{"compound": "melt-quenched amorphous germanium-silicon-sulfur (12 at.% Ge, 52 at.% Si and 36 at.% S)", "method": "ML-r2SCAN+rVV10", "remark": "a learned potential made the glass", "density [g/cm3]": 2.56}
{"compound": "amorphous indium-silver-germanium (74 at.% In, 4 at.% Ag and 22 at.% Ge)", "method": "ML-r2SCAN+rVV10", "remark": "a learned potential made the glass", "density [g/cm3]": 6.54}